According to ML-r2SCAN+rVV10 with HSE06 band edges, WS₂ monolayer in contact with Ru(10-11) (remark: this method failed a lab check) has an n-type Schottky barrier height of 0.87 eV.

According to ML-r²SCAN, a-Si₃₃.₆Al₄.₆O₃₇.₁N₂₄.₇ (remark: a learned potential made the glass) has a static dielectric constant ε0 of 6.12.